ML estimates.

Calculations on ScPd9Ga2 in P4/mmm with ML-DFT (r2SCAN) yield an elastic constant (C12) of 153 GPa. Calculations on Zn3Al14O24 in Cm with ML-DFT (r2SCAN) yield an elastic constant (C12) of 133 GPa. With ML-DFT (r2SCAN), we obtain for Co5Ni6Rh in Cmmm an elastic constant (C12) of 140 GPa. With ML-DFT (r2SCAN), we obtain for Zr7Ti7In12C10 in P4/nmm an elastic constant (C12) of 67 GPa. With ML-DFT (r2SCAN), we obtain for Cr23C6-type Co20Al3B6 an elastic constant (C12) of 172 GPa. With ML-DFT (r2SCAN), we obtain for KMgMnAs2 in I-4m2 an elastic constant (C12) of 20 GPa. With ML-DFT (r2SCAN), we obtain for Cr3Ni2SnPt3O18 in P21 an elastic constant (C12) of 128 GPa. Calculations on ordered Ca5ScTe1.5Se4.5 in C2/m with ML-r²SCAN+rVV10 yield an elastic constant (C12) of 26 GPa.